Bi (01-12) deposited on Ta2O5 (100) by ML-r2SCAN+rVV10 (remark: this method failed a lab check) -> work of separation 0.37 J m-2
RhSi15C16 (Cm, no. 8), vacancy on the C sublattice by ML-r2SCAN with HSE06 band edges (remark: further charges may be stable) -> trap level Et − Ev (+/0) 0.91 eV
strontium silver uranium sulfide Sr2Ag3US6 (C2/m, no. 12), substitutional Bi on the S site by ML-r2SCAN+rVV10 with HSE06 band edges (remark: further charges may be stable) -> trap level Et − Ev (0/-) 0.93 eV
FeC3N5 (P21/c, no. 14) by ML-r2SCAN+rVV10 -> estimated band gap 0.56 eV
NaGaSi2O6 (C2/c, no. 15) by ML-r2SCAN -> formation energy from the elements -2.68 eV per atom
RbN3 (001)/rhombohedral Al2O3 (01-12) heterojunction by ML-r2SCAN+rVV10 with HSE06 band edges -> VBO (RbN3 − Al2O3) 0.75 eV
amorphous SiO2/HfO2 with an oxide layer of 75% Nb and 25% Gd by ML-r2SCAN (remark: a learned potential made the glass; this method failed a lab check; the HfO2 is largely crystalline) -> threshold-voltage change (ΔVTH) -0.186 V
cesium copper cerium bromide Cs2CuCeBr6 (Fm-3m, no. 225) by ML-r2SCAN+U+rVV10 -> me* 24.6 m0
Zr9Ga3MoPt3 intermetallic (Pm-3n, no. 223) by ML-r2SCAN -> room-temperature resistivity 129 μΩ·cm
GaN with an a-Ta0.7Sc0.3O2.2 overlayer by ML-r2SCAN with hybrid band edges (remark: a learned potential made the glass; this method failed a lab check) -> CBO (Ta0.7Sc0.3O2.2 − GaN) 1.51 eV
barium gold arsenide Ba6AuAs2 (C2/m, no. 12), (1 1 -1) surface plane by ML-r2SCAN+rVV10 -> specific surface energy 0.37 J m-2
non-crystalline La27.7Ti10.2O62 by ML-HSE06 (remark: a learned potential made the glass) -> estimated energy gap including band tails 4.71 eV
lanthanum zirconium platinum silicide LaZrPt2Si2 (P-3m1, no. 164), (10-12) surface plane by ML-r2SCAN -> specific surface energy 1.44 J m-2
(0 1 1) Sc2AlC2F surface (Pnma, no. 62) by ML-r2SCAN -> specific surface energy 1.56 J m-2
NaLa2Zn2Sb3O13 (Pn-3, no. 201) by ML-r2SCAN -> me* 0.35 m0
SrNiPdGa2 intermetallic (R-3, no. 148), neutral vacancy on the Sr sublattice, Sr-rich by ML-r2SCAN -> ΔEf 2.94 eV